an ML model of a dielectric-dependent hybrid + SOC predicts that the calcium stannate–LaAl0.75Lu0.25O3 heterointerface on CaSnO3(001) (remark: this method failed a lab check) has a barrier height for electrons going from CaSnO3 to LaAl0.75Lu0.25O3 of 2.08 eV. ML-DFT (PBEsol) gives the (21-30) S2Se2Ta3 surface (#176) a γ_surf of 0.94 J/m^2.